| compound | space group | method | result |
|---|---|---|---|
| C2PdSb | No. 216 | ML-r2SCAN | imaginary part of the interband dielectric function at 1.5 eV 12.2 |
| La3HfO7 | No. 63 | ML-r2SCAN | S-wave velocity V_S 2.90 km/s |
| Be5ZnGeS8 | Cc | ML-r2SCAN | ⟨ħω_LO⟩ 58.1 meV |
| wurtz-stannite Ag2CdSnS4 | - | ML-r2SCAN+rVV10 and r2SCAN | largest squared thickness coupling factor 2.70 % |